ML estimates for possibly hypothetical materials.

ML-DFT (r2SCAN) predicts that Ti11N12 (Fmmm) has an estimated band gap of 0.0 eV. ML-r2SCAN with HSE06 band edges gives CaGe2 on InP(001) (remark: this method failed a lab check) an electron barrier of 0.0 eV. ML-DFT (r2SCAN) predicts that Mg4 Sc1 Zr1 (Pmmm, No. 47) has a formation energy of 0.0 eV per atom. ML-r2SCAN+rVV10 predicts that amorphous Ga55P14Se31 (remark: a learned potential made the glass) has a formation energy of -0.4 eV/atom. ML-HSE06 + SOC gives AlAs0.375P0.625/In0.0625Al0.9375P on Ge(110) (remark: this method failed a lab check) an electron barrier from the first layer into the second of -0.1 eV. ML-r2SCAN+U gives Bi1 Fe4 O12 Pd3 (I-42m, No. 121) a shear modulus of 69 GPa. ML-r2SCAN+rVV10 predicts that magnesium germanium nitride (I-42d, No. 122) has a mean lattice thermal conductivity with one isotope of each element at 300 K by the Boltzmann equation in r2SCAN of 78 W/(m K). ML-r2SCAN+rVV10 predicts that amorphous Si₁₂.₄Hf₁₀.₈Y₆.₁Nb₄.₄O₆₆.₄ (remark: a learned potential made the glass) has a Young's modulus of 94 GPa. ML-DFT (r2SCAN) predicts that Hf3Zr5N8 (Fmm2) has a shear modulus of 165 GPa. ML-r2SCAN+U gives a neutral missing oxygen atom in Ba24 Ni1 O40 V7 (I-4m2, No. 119) (in the oxygen-rich limit) a formation energy of 4.4 eV. ML-r2SCAN+rVV10 gives the thallium(10-10)/indium monoselenide monolayer junction a unrelaxed work of separation of 0.4 J/m². ML-r2SCAN+rVV10 predicts that I4 Sn1 Sr4 (C2/m, No. 12) has an electron effective mass of 0.4 electron masses.